{"compound": "amorphous Si0.7Y0.21P0.09O1.94", "method": "ML-r2SCAN+rVV10", "remark": "a learned potential made the glass", "gravimetric density [g cm⁻³]": 2.89}